A fitted model's guesses for real and hypothetical materials (not first-principles results):

According to ML-r2SCAN, Al3Ga5Sn2Pt18Rh12 (P4/mmm) has a Poisson coefficient of 0.330.

At the ML-r2SCAN level, Pb2TaIr3 (Immm) shows a Poisson coefficient of 0.351.

At the ML-r2SCAN level, monoclinic AlAu3Ca3 (C2/m) shows a Poisson coefficient of 0.345.

At the ML-r2SCAN level, tetragonal PdIr7Bi2InMg7 (I4/mmm) shows a Poisson coefficient of 0.287.

At the ML-r2SCAN level, rhombohedral HfCuB2O6 (R-3) shows a Poisson coefficient of 0.312.

At the ML-r2SCAN level, cubic GaMgCaLa (F-43m) shows a Poisson coefficient of 0.235.

At the ML-r2SCAN level, AgRuRhNi (Pmmm) shows a Poisson coefficient of 0.312.

At the ML-r2SCAN level, monoclinic Pd5Si2F2 (P2_1) shows a Poisson coefficient of 0.375.